These calculated values have been blurred a little, so none is exact.

Based on approximate HSE06, the band line-up shift (GaP minus Si) for Pb substituting for Si at the interface between GaP and the Si(001) substrate (1.69×10¹⁴ per cm²) is estimated at 0.11 eV.
For diffusion of the C<sub>O</sub>-v<sub>O</sub> complex in zircon-type HfO<sub>4</sub>Si (2- charge state) (remark: At the highest saddle the closed shell isn't the lowest electronic state), the approximate r2SCAN maximum saddle-point energy of jumps in which the solute moves is 3.4 eV.
For a system consisting of O_i at the Si<sub>0.75</sub>Ge<sub>0.25</sub>/Si(001) heterointerface (0.84×10¹⁴ per cm²) (remark: the alloy is an ordered stand-in; a nearly equal site gives another shift), the approximate r2SCAN segregation energy from bulk Si is -0.1 eV.
Checked the approximate r2SCAN activation barrier for 3D migration (upper bound) for As interstitial migration in wurtzite OZn (3+ charge state) (remark: In r2SCAN a form with the displaced host atom further from the guest, or the host further rearranged, lies up to 0.4 eV below the lowest compact form) and got about 0.9 eV.
Applied to the (N<sub>S</sub>–Se<sub>S</sub>) defect complex in 2H-MoS<sub>2</sub>, approximate HSE06 gives the E<sub>bind</sub> (neutral defects, energy cost of separating the pair) as -0.07 eV.
At the approximate HSE06 + spin-orbit coupling level, the valence band offset ΔE<sub>v</sub> (positive if lower in CdSe<sub>0.5</sub>Te<sub>0.5</sub>) for the MgTe/CdSe<sub>1−x</sub>Te<sub>x</sub> (x = 0.5) interface, strained to CdTe (001) is -0.51 eV.
